Estimated by a model fitted to DFT

Formula, Theory, Remark, W_sep [J/m2]
P63/mmc Ru(10-11) on R3c LiNbO3(11-20), ML-estimated r2SCAN+rVV10, this method failed a lab check: work of separation, 1.79
Cmc21 WP2(010) on I4/mcm CuAl2(101), ML-estimated r2SCAN+rVV10, -, 1.76
cubic SrPd2(100) deposited on orthorhombic InBr(010), ML-estimated r2SCAN+rVV10, this method failed a lab check: work of separation, 1.51
Pm-3m TbHg(110) on Fd-3m Ge(100), ML-estimated r2SCAN+rVV10, this method failed a lab check: work of separation, 2.06
P63/mmc Ta2AlC(0001) on R-3 La4Ti3O12(01-12), ML-estimated r2SCAN+rVV10, this method failed a lab check: work of separation, 1.72
Cmcm SrSn(010) on Pnma Pt3Ge2(100), ML-estimated r2SCAN+rVV10, -, 1.99
cubic LuS(100) deposited on hexagonal CuScO2(11-20), ML-estimated r2SCAN+rVV10, this method failed a lab check: work of separation, 1.06
P-6m2 TaN(10-11) on R-3m KHoS2(10-14), ML-estimated r2SCAN+rVV10, this method failed a lab check: work of separation, 2.07